# ML estimates for materials that may not exist

* Cr2InTe4 (space group Fd-3m): ML-r²SCAN bulk modulus K 51.1 GPa
* Li4K2Se3 (space group C2/m): ML-r²SCAN bulk modulus K 25.4 GPa
* RbIn5Se8 (space group C2/m): ML-r2SCAN+rVV10 bulk modulus K 38.6 GPa
* NbLaSi2 (space group P-31m): ML-r²SCAN bulk modulus K 113 GPa
* Bi2Ti4P (space group I4/mcm): ML-GGA-PBEsol bulk modulus K 100 GPa
* MnNbCuAu (space group P4mm): ML-r²SCAN bulk modulus K 143 GPa
* Cr2Y2C3 (space group C2/m): ML-r²SCAN bulk modulus K 148 GPa
* Sn4Pd3F12 (space group C2): ML-r2SCAN+rVV10 bulk modulus K 30.2 GPa
* CsScSe2 (space group C2/c): ML-r²SCAN bulk modulus K 15.9 GPa
* Ca2YPoPt4 (space group P-62m): ML-r²SCAN bulk modulus K 92 GPa
* Ti2RhBi (space group P4/mmm): ML-r²SCAN bulk modulus K 108 GPa
* AuCu4Sn3 (space group Pmmm): ML-r²SCAN bulk modulus K 100 GPa
* TiPtRu (space group F-43m): ML-r²SCAN bulk modulus K 238 GPa
* Ti3VC3N (space group Pm-3m): ML-r²SCAN bulk modulus K 281 GPa
* Ca4GeCd (space group F-43m): ML-r²SCAN bulk modulus K 30.6 GPa
* InCo4Mg (space group F-43m): ML-r²SCAN bulk modulus K 129 GPa
* MgPrCsS3 (space group Cmcm): ML-r2SCAN+rVV10 bulk modulus K 28.0 GPa
* MnAu2 (space group Cmcm): ML-r2SCAN+rVV10 bulk modulus K 141 GPa
* ordered MgAl0.75Ga2.25SnN5 (space group P1): ML-r²SCAN bulk modulus K 170 GPa
* Ir3Ag5Cu2Zn6Sc (space group Cm): ML-r²SCAN bulk modulus K 138 GPa
* ordered RbSbTe2.625Se0.375 (space group Pnma): ML-r2SCAN+rVV10 bulk modulus K 18.5 GPa
* In18Zr30Si5N (space group R-3m): ML-r²SCAN bulk modulus K 109 GPa
* Y3Sc3In2Ni2B8 (space group R-3m): ML-r²SCAN bulk modulus K 118 GPa
* VCoRhIr (space group Pmmm): ML-r²SCAN bulk modulus K 253 GPa